compound & theory & remark & conduction-edge offset (barrier for electrons) [eV] \\
\hline
GaN with an a-Ta$_{0.7}$Sr$_{0.3}$O$_{2.05}$ overlayer & ML-r2SCAN with hybrid band edges & a learned potential made the glass; this method failed a lab check & 1.72 \\
InAs with an a-ScO$_{0.91}$N$_{0.39}$ overlayer & ML-r2SCAN with hybrid band edges & a learned potential made the glass; this method failed a lab check & 2.65 \\